# Learned estimates of DFT results for real and hypothetical materials (not calculations)

[ML-r²SCAN+rVV10] Sc3InN(100) on top of NaInSe2(01-12) (remark: this method failed a lab check): work of separation = 1.9 J/m²
[ML-r²SCAN+rVV10] K2NaLaBr6 (P2_1/c): estimated bandgap = 4.6 eV
[ML-r²SCAN+rVV10] W(110) coating on ZnTiO3(10−14) (remark: this method failed a lab check): work of separation = 2.1 J/m²
[ML-DFT (r2SCAN)] Ta2W3N6(21-30) surface (P6_3/mcm): E_surf = 2.6 J/m²
[ML-HSE06+SOC] Al0.5625Ga0.4375As0.3125P0.6875/GaAs heterojunction, strained to AlAs (001) (remark: this method failed a lab check): band offset VBM(Al0.5625Ga0.4375As0.3125P0.6875) − VBM(GaAs) = -0.5 eV
[ML-r²SCAN+U] V2Sb2O7 (P2_1/c): bulk elastic modulus = 40 GPa
[ML-r²SCAN+rVV10] Pb(001) on KTaO3(110) (cubic perovskite structure) (remark: this method failed a lab check): work of separation = 0.4 J/m²
[ML-DFT (r2SCAN)] Ba in W at 800 K: Gibbs free energy of grain boundary segregation = -3.1 eV